ML-r²SCAN predicts that a (10-10) slab of samarium bismuth silicide Sm2BiSi [#194] has a γ_surf of 0.79 J m-2.

ML-r2SCAN+rVV10 predicts that a (110) slab of Cr3AsS4I3Ca [#1] has a γ_surf of 0.40 J m-2.